Surrogate-model predictions

Q: What does estimated r²SCAN+rVV10 give for B2 ErMg(100)/rock-salt InTe(111)?
A: The interface separation energy is 2.62 J m⁻².

Q: What does estimated r²SCAN+rVV10 give for L10 NbIr(100)/cubic VN(100)?
A: The interface separation energy is 3.86 J m⁻².

Q: What does estimated r²SCAN+rVV10 give for monazite NdPO4(010)/cubic CaF2(111)?
A: The interface separation energy is 0.68 J m⁻².

Task: estimate the estimated r²SCAN+rVV10 result for Pm-3m LuPd(110) on R-3m BaSiF6(10-10) (remark: this method failed a lab check: work of separation).
Answer: interface separation energy 0.61 J m⁻²

Q: What does estimated r²SCAN+rVV10 give for B2 YAg(100)/rhombohedral PdCoO2(01-12)?
A: The interface separation energy is 3.89 J m⁻².

Q: What does estimated r²SCAN+rVV10 give for Ag(001) on a WO2(100) substrate (remark: this method has passed no lab check, and failed one on pairs that react)?
A: The work of interfacial separation per unit area is 1.15 J m⁻².

Q: What does estimated r²SCAN+rVV10 give for β′-NbRu(101)/hexagonal BaAgP(10-10) (remark: this method failed a lab check: work of separation)?
A: The interface separation energy is 1.84 J m⁻².

Q: What does estimated r²SCAN+rVV10 give for P-4m2 InGaAs2(001) [zincblende (100)] on P4/nmm PrOCl(001)?
A: The interface separation energy is 0.46 J m⁻².